Estimates, from a fitted model

For each compound: ML-estimated electron effective mass [free electron masses]; ML-estimated bulk modulus [GPa]; ML-estimated tensile modulus [GPa]
CaI0.3Cl1.7 (Pnnm, orthorhombic): 1.05, 21, 27.4
AlHoZn2Se5: 0.361, 49, 65
Cd1.45In1.1Sn0.3375Pt0.1125O4: 0.209, 170, 139
Na3BSe3: 1.23, 19, 23.4
CsHgSb: 0.084, 20, 30.7
K3InAs2: 0.155, 21, 26.7
Sr6Bi2As2P2O11: 0.68, 60, 78
B2CaTe4 (P2_1/c, monoclinic): 0.52, 30, 37.3
Cd1.45In1.067Sc0.033Sn0.45O4: 0.200, 160, 141